Surrogate-model predictions (not first-principles results)

compound	symmetry	method	effective mass of electrons in the (001) plane [m_0]
tetragonal MgSnAs2	#122	ML-r2SCAN+rVV10	0.09
CaNiCr2O8	R-3	ML-r2SCAN+U	6
trigonal Rb3Li2NpI9	#164	ML-r2SCAN+rVV10	7
trigonal K2AgRhI6	#164	ML-r2SCAN+rVV10	0.7